Estimates for ideal, clean interfaces

surrogate r²SCAN+rVV10 predicts that PrPt₂ (111) [Fd3̄m] on top of VIr₃ (111) [Pm3̄m] has a work of separation of 3.97 J m-2.
surrogate r²SCAN+rVV10 gives P63mc BeO(10-10) on P4bm Ba2TiSi2O8(100) a work of separation of 1.08 J m-2.
surrogate r²SCAN+rVV10 predicts that V₆C₅ (0001) [P3₁12] on top of Ca₃VN₃ (010) [Cmcm] (remark: this method failed a lab check: work of separation) has a work of separation of 2.18 J m-2.
surrogate r²SCAN+rVV10 gives NiB (010) [Cmcm] on top of LaBr₃ (101̄0) [P6₃/m] (remark: this method failed a lab check: work of separation) a work of separation of 0.36 J m-2.
surrogate r²SCAN+rVV10 predicts that Ti₅Si₃ (0001) [P6₃/mcm] on top of CaMg₂As₂ (0001) [P3̄m1] (remark: this method failed a lab check: work of separation) has a work of separation of 2.23 J m-2.
surrogate r²SCAN+rVV10 gives Ru(0001) on IrO2(100) (rutile structure) (remark: this method has passed no lab check, and failed one on pairs that react) a work of separation of 3.38 J m-2.
surrogate r²SCAN+rVV10 gives CdSe (112̄0) [P6₃mc] on top of C (110) [Fd3̄m] a work of separation of 1.21 J m-2.
surrogate r²SCAN+rVV10 gives CoGe (001) [C2/m] on top of MoO₃ (100) [Pnma] (remark: this method failed a lab check: work of separation) a work of separation of 1.37 J m-2.
surrogate r²SCAN+rVV10 gives Ibam Ti6Ge5(010) on I4/mcm Fe2B(001) a work of separation of 3.95 J m-2.
surrogate r²SCAN+rVV10 gives Ti₅Se₄ (110) [I4/m] on top of TiSi₂ (001) [Fddd] a work of separation of 1.65 J m-2.
surrogate r²SCAN+rVV10 predicts that Fm-3m Co2MnSi(110) on Fm-3m VN(100) has a work of separation of 2.44 J m-2.
surrogate r²SCAN+rVV10 gives Cmcm TiSi2(010) on Fm-3m Li2Se(111) (remark: this method failed a lab check: work of separation) a work of separation of 1.05 J m-2.